Estimated by a model fitted to DFT

InP, Mg on the In site neighboring interstitial N | surrogate hybrid DFT (HSE06) (remark: shallow levels aren't counted) | acceptor ionization energy (0/-1) 1.01 eV
rutile TiO2, C on the O site neighboring interstitial Cr | estimated hybrid DFT (HSE06) (remark: shallow levels aren't counted) | (+5/+4) defect level above the top of the valence band 2.33 eV
ZnTe, Y on the Zn site neighboring interstitial Be | ML-hybrid DFT (HSE06) (remark: shallow levels aren't counted) | (+3/+1) defect level above the top of the valence band 0.96 eV
zinc-blende GaAs (space group F-43m), Fe on Ga's site next to W on Ga's site | ML-predicted hybrid DFT (HSE06) (remark: shallow levels aren't counted) | (+1/0) defect level above the top of the valence band 0.57 eV
rutile SnO2, Mg on the Sn site neighboring Na on the Sn site | ML-hybrid DFT (HSE06) (remark: shallow levels aren't counted) | acceptor ionization energy (0/-1) 0.88 eV
GaN, N vacancy neighboring interstitial Li | ML-hybrid DFT (HSE06) (remark: shallow levels aren't counted) | (+2/+1) defect level above the top of the valence band 2.38 eV
zinc-blende CdTe (space group F-43m), Hf on Cd's site next to Si on Cd's site | ML-predicted hybrid DFT (HSE06) (remark: shallow levels aren't counted) | (+4/+2) defect level above the top of the valence band 0.7 eV
tetragonal SrTiO3 (space group I4/mcm, no. 140), C on the Ti site neighboring Si on the O site | ML-hybrid DFT (HSE06) (remark: shallow levels aren't counted) | (-1/-2) defect level above the top of the valence band 2.93 eV
alpha-quartz SiO2 (space group P3221, no. 154), Si vacancy neighboring interstitial H | ML-estimated hybrid DFT (HSE06) (remark: shallow levels aren't counted) | (-2/-3) defect level above the top of the valence band 5.36 eV
monoclinic Ga2O3, Fe on the Ga site neighboring Se on the O site | surrogate hybrid DFT (HSE06) (remark: shallow levels aren't counted) | acceptor ionization energy (0/-1) 3.66 eV
MgO, As on the O site neighboring Nb on the Mg site | ML-predicted hybrid DFT (HSE06) (remark: shallow levels aren't counted) | (+5/+4) defect level above the top of the valence band 0.4 eV
cubic Y2O3 (space group Ia-3, no. 206), Sr on the Y site neighboring Ti on the Y site | ML-predicted hybrid DFT (HSE06) (remark: shallow levels aren't counted) | (-1/-2) defect level above the top of the valence band 5.3 eV
sinoite (Si2N2O), Ga on the Si site neighboring In on the Si site | ML-predicted hybrid DFT (HSE06) (remark: shallow levels aren't counted) | (+1/0) defect level above the top of the valence band 0.17 eV
baddeleyite-type HfO2, La on the Hf site neighboring antisite O on the Hf sublattice | estimated hybrid DFT (HSE06) (remark: shallow levels aren't counted) | (-1/-2) defect level above the top of the valence band 3.36 eV
alpha-Al2O3 (space group R-3c), Ba on Al's site next to a vacancy of Al | ML-hybrid DFT (HSE06) (remark: shallow levels aren't counted) | (-3/-4) defect level above the top of the valence band 3.18 eV
Si, Se at a substitutional site neighboring interstitial Fe | estimated hybrid DFT (HSE06) (remark: shallow levels aren't counted) | (+2/+1) defect level above the top of the valence band 0.47 eV
HfSiO4 (space group I41/amd), Y on Hf's site next to interstitial Ni | ML-hybrid DFT (HSE06) (remark: shallow levels aren't counted) | (+1/0) defect level above the top of the valence band 2.91 eV
4H-SiC, Zr on the C site neighboring a native C interstitial | ML-hybrid DFT (HSE06) (remark: shallow levels aren't counted) | (+4/+3) defect level above the top of the valence band 0.4 eV
2H-WSe2 (space group P63/mmc), Ca on W's site next to Ta on W's site | ML-predicted hybrid DFT (HSE06) (remark: shallow levels aren't counted) | (-3/-4) defect level above the top of the valence band 1.44 eV
HfZrO4 (space group Pc), Ag on Zr's site next to S on O's site, an ordered alloy | ML-hybrid DFT (HSE06) (remark: shallow levels aren't counted) | (+3/+1) defect level above the top of the valence band 1.62 eV
h-BN, O on the N site neighboring Y on the B site | ML-hybrid DFT (HSE06) (remark: shallow levels aren't counted) | (+1/0) defect level above the top of the valence band 3.75 eV
wurtzite AlN (space group P63mc), Cd on Al's site next to Mn on Al's site | ML-hybrid DFT (HSE06) (remark: shallow levels aren't counted) | acceptor ionization energy (0/-1) 1.84 eV
c-In2O3, Mg on the In site neighboring Mn on the In site | surrogate hybrid DFT (HSE06) (remark: shallow levels aren't counted) | acceptor ionization energy (0/-1) 1.93 eV
c-BAs, Cl on the As site neighboring Li on the B site | ML-hybrid DFT (HSE06) (remark: shallow levels aren't counted) | (+1/0) defect level above the top of the valence band 0.23 eV